Neural-network predictions for materials that may not exist:

| Formula | Space group | System | Method | Remark | Result |
|---|---|---|---|---|---|
| AuMgPd14 | Amm2 | - | ML-DFT-r2SCAN | - | shear modulus μ 48.5 GPa |
| ML phosphorene on a purple plague (111) electrode | - | - | ML-r2SCAN+rVV10 with HSE06 band edges | this method failed a lab check | electron Schottky barrier 0.42 eV |
| a-Hf0.8Ta0.2O2.1/3C-SiC interface | - | - | ML-r2SCAN with hybrid band edges | a learned potential made the glass; this method failed a lab check | conduction band offset Ec(insulator) − Ec(semiconductor) 2.07 eV |
| Cu2GdIn2 | I4/mmm | - | ML-DFT-r2SCAN | - | intrinsic resistivity at 300 K 16.9 μΩ-cm |
| monoclinic lutetium niobate (010) grown on tetragonal AlGaAs2(100) [zincblende (110)], lattice match 4 | - | - | ML-r2SCAN+rVV10 with HSE06 band edges | - | valence band offset Ev(film) − Ev(substrate) -4.04 eV |
| amorphous TiO2-HfO2 (molar ratio 57:43) | - | - | ML-r2SCAN+rVV10 | a learned potential made the glass | mass density 6.46 g/cm^3 |
| Br2IRh | C2/m | - | ML-r2SCAN+rVV10 | - | electron effective mass m* 1.29 m_e |
| Au9BeCu11Os3 | C2 | - | ML-DFT-r2SCAN | - | formation energy 0.08 eV per atom |
| trirutile O6Ta2Zn | - | fluorine on the oxygen site, growth conditions giving the lowest defect formation energy | ML-r2SCAN with HSE06 band edges | further charges may be stable | formation energy ΔEf with the Fermi level at the center of the bandgap -0.81 eV |
| ZrSn3O8 | P3221 | interstitial N | an ML model of the study of a defect (r2SCAN, against HSE06's band edges) | further charges may be stable | defect formation energy for a midgap Fermi level, minimized over the allowed atomic chemical potentials 4.33 eV |
| crystalline V3YN4 in contact with a-Al2O3 | - | - | ML-DFT-r2SCAN | a learned potential made the glass; this method failed a lab check | effective metal work function 3.52 eV |
| amorphous ZrO2-HfO2-Bi2O3-TiO2 (molar ratio 52.7:23.1:9.9:14.3) | - | - | ML-DFT-r2SCAN | a learned potential made the glass | static relative permittivity 23.9 |
| Nb2WNi3 | R-3m | - | ML-DFT-r2SCAN | - | shear modulus μ 105 GPa |
| Ga2AsSb(001) with a MoNi3 overlayer | - | - | ML-DFT-r2SCAN | - | areal energy density of the interface 0.68 J m⁻² |
| V(110) on AlN(10−10) (wurtzite structure) | - | - | ML-r2SCAN+rVV10 | this method failed a lab check | work of separation 3.26 J m⁻² |
| Cd0.5Mg0.5S0.9375Te0.0625/In0.125Al0.6875Ga0.1875P heterojunction, (001) orientation, at the in-plane lattice constant of GaAs | - | - | ML-HSE06 + spin-orbit coupling | this method failed a lab check | conduction band offset Ec(second layer) − Ec(first layer) 0.14 eV |
| amorphous S41Te37Sb15Al7 | - | - | ML-r2SCAN with HSE06's shift | a learned potential made the glass; this method failed a lab check | predicted optical gap E_opt from Tauc extrapolation 0.76 eV |
| hexagonal Pd2Ge(11-21) on a monoclinic zirconia(11-1) substrate | - | - | ML-r2SCAN+rVV10 | this method failed a lab check | work of separation 0.96 J m⁻² |
| In0.0625Ga0.9375As0.625P0.375/In0.0625Al0.9375As0.5625Sb0.4375 heterojunction, (001) orientation, at the in-plane lattice constant of GaAs | - | - | ML-HSE06 + spin-orbit coupling | this method failed a lab check | valence band offset Ev(first layer) − Ev(second layer) -0.35 eV |
| Bi5In6Mg16Sn4Sr3 | Immm | - | ML-r2SCAN+rVV10 | - | formation energy -0.31 eV per atom |
| amorphous TeO2-Al2O3-Bi2O3-BaO (molar ratio 57.9:29:9:4.1) | - | - | ML-r2SCAN+rVV10 | a learned potential made the glass | elastic modulus 62 GPa |
| Ge2Se5 | P21/c | (100) surface | ML-DFT-r2SCAN | - | valence band maximum below the vacuum level 5.92 eV |
| Fm-3m Pt(100) on Pm-3m YPd3(100), fit 2 | - | - | ML-r2SCAN+rVV10 | this method failed a lab check | work of separation 4.46 J m⁻² |
| LaHClF | R-3m | - | ML-r2SCAN+rVV10 | - | electron effective mass m* 6.0 m_e |